ML estimates for known or invented materials (not simulated directly).

ML-r²SCAN+rVV10 with HSE06 band edges run on cubic titanium carbide (100)/hexagonal barium aluminate (10-10) Schottky contact (remark: this method failed a lab check) finished: Schottky barrier Φn = 2.2 eV
ML-r²SCAN+rVV10 with HSE06 band edges run on P-3m1 PtSe2(0001) on R-3 ZnSnF6(01-12) (remark: this method failed a lab check) finished: Schottky barrier Φn = 0.1 eV
ML-r²SCAN+rVV10 with HSE06 band edges run on P63/mmc Re(10-10) on R-3m NaRhO2(10-14) (remark: this method failed a lab check) finished: Schottky barrier Φn = 1.7 eV
ML-r²SCAN+rVV10 with HSE06 band edges run on trigonal tantalum hemicarbide (0001)/hexagonal tungsten diselenide (0001) Schottky contact (remark: this method failed a lab check) finished: Schottky barrier Φn = 0.6 eV
ML-r²SCAN+rVV10 with HSE06 band edges run on hexagonal titanium aluminum carbide 312 (0001)/monoclinic lead sesquioxide (100) Schottky contact (remark: this method failed a lab check) finished: Schottky barrier Φn = 0.5 eV
ML-r²SCAN+rVV10 with HSE06 band edges run on tetragonal NbIr (110)/orthorhombic neodymium scandate (001) Schottky contact (remark: this method failed a lab check; 4f levels left out) finished: Schottky barrier Φn = 2.2 eV
ML-r²SCAN+rVV10 with HSE06 band edges run on cubic silver (111)/hexagonal aluminum nitride (11-20) Schottky contact, coincidence cell 3 (remark: this method failed a lab check) finished: Schottky barrier Φn = 2.8 eV
ML-r²SCAN+rVV10 with HSE06 band edges run on cubic SrTl (110)/hexagonal SrP (10-10) Schottky contact (remark: this method failed a lab check) finished: Schottky barrier Φn = 0.3 eV